F-43m SiGe(110) on R-3m RbLaSe2(11-20) was studied in ML-r²SCAN+rVV10 with HSE06 band edges, where its VBO (SiGe relative to RbLaSe$_2$) equals 1.70 eV.
Within ML-DFT (r2SCAN), La$_3$Nb$_2$Zn (space group Cmcm) is found to have a bare plasma frequency ω$_{pl}$ of 2.85 eV.
Within ML-DFT (r2SCAN), copper cobalt germanium sulfide (space group I$\bar{4}$2m) is found to have a hole effective mass m$_h$* of 1.15 m0.
Within ML-r²SCAN+rVV10, Al-terminated Ti$_3$AlC$_2$ (0001) with a CuAu (101) overlayer (remark: this method failed a lab check) is found to have a separation work of 2.99 J/m2.
Within ML-r²SCAN+rVV10, a-(Y$_{0.61}$La$_{0.39}$)$_2$O$_3$ (remark: a learned potential made the glass) is found to have a density (d) of 5.53 g/cm^3.
Within ML-HSE06+SOC, Cd$_{0.0625}$Zn$_{0.9375}$Se/In$_{0.0625}$Ga$_{0.9375}$As$_{0.6875}$P$_{0.3125}$ on a (110) Ge substrate (remark: this method failed a lab check) is found to have a VBO (Zn$_{0.9375}$Cd$_{0.0625}$Se relative to In$_{0.0625}$Ga$_{0.9375}$As$_{0.6875}$P$_{0.3125}$) of -0.81 eV.
Niobium dissolved at low concentration in silver (space group Fm$\bar{3}$m) was studied in ML-DFT (r2SCAN), where its E$_{sol}$ relative to the pure solute element equals 1.84 eV.
La$_2$(CN$_2$)NBr (space group Cmmm) was studied in ML-DFT (r2SCAN), where its directionally averaged lattice thermal conductivity κ$_l$ at 300 K for a monoisotopic composition (Peierls–Boltzmann equation, r2SCAN) equals 3.3 W/m-K.
Pnma Bi2S3(100) on R-3m Tb2Te2Se(0001) was studied in ML-r²SCAN+rVV10 (remark: this method failed a lab check), where its ideal work of separation (W$_{sep}$) equals 0.22 J/m2.
AgHg2InS4 (space group I-42m) was studied in ML-r²SCANh (remark: without LO-TO splitting), where its highest optical phonon frequency at Γ equals 310 1/cm.
Within ML-r²SCAN+rVV10 with HSE06 band edges, the cubic AlP (110)/cubic LaAlO$_3$ (110) heterojunction, lattice match 2 is found to have a VBO (AlP relative to LaAlO$_3$) of 3.11 eV.
AlSn$_2$H$_3$Cl$_4$ (space group P$\bar{3}$) was studied in ML-HSE06+D3, where its E$_{form}$ equals -0.85 eV per atom.
amorphous Hf44Si43Al13 oxide was studied in ML-r²SCAN+rVV10 (remark: a learned potential made the glass), where its Young's modulus equals 100 GPa.
Within ML-DFT (r2SCAN), amorphous SiO$_2$/HfO$_2$ with a mixed-oxide dipole layer (50% Sr, 50% Mg, 10.9×10¹⁴ cations/cm²) (remark: a learned potential made the glass; this method failed a lab check; the HfO2 is largely crystalline) is found to have a ΔVt of -0.830 V.
Within ML-DFT (r2SCAN), Sc$_6$C$_5$ (space group C2/m) is found to have a ρ(300 K) of 60 μΩ-cm.
cubic YAg (100) on top of hexagonal MoSe$_2$ (0001), lattice match 2 was studied in ML-r²SCAN+rVV10 (remark: this method failed a lab check), where its ideal work of separation (W$_{sep}$) equals 1.55 J/m2.
BaZn$_2$Si$_4$WO$_{14}$ (space group R$\bar{3}$) was studied in ML-DD-RSH-CAM with spin-orbit coupling, where its predicted bandgap equals 6.92 eV.
The Ni$_\text{Na}$ defect in sodium sulfide (space group Fm$\bar{3}$m) was studied in ML-hybrid DFT (HSE06) (remark: further charges may be stable), where its trap level E$_t$ − E$_v$ (+/0) equals 1.98 eV.
HfRu$_8$Si$_7$ (space group R$\bar{3}$m) was studied in ML-DFT (r2SCAN), where its shear modulus G equals 114 GPa.
Within ML-DFT (r2SCAN), the amorphous SiO$_2$/HfO$_2$ interface modified by an oxide layer of 75 at.% Sc and 25 at.% Mo on a cation basis (remark: a learned potential made the glass; this method failed a lab check; the HfO2 is largely crystalline) is found to have a ΔVt of -0.146 V.
orthorhombic CrB$_4$ (101) deposited on cubic TlCl (100) was studied in ML-r²SCAN+rVV10 with HSE06 band edges (remark: this method failed a lab check), where its n-type Schottky barrier height equals 1.32 eV.
Within ML-hybrid DFT (HSE06), K$_2$La$_2$Sc$_3$Ta$_5$O$_{21}$ (space group C2/c) is found to have a predicted bandgap of 4.92 eV.
CaCoSnO$_4$ (space group Imma) was studied in ML-r²SCAN+U (remark: without LO-TO splitting), where its highest optical phonon frequency at Γ equals 639 1/cm.
Within ML-r²SCAN with HSE06 band edges, the TiZn$_2$/GaN (000$\bar{1}$) metal-semiconductor junction (remark: this method failed a lab check) is found to have an n-type Schottky barrier height of 0.87 eV.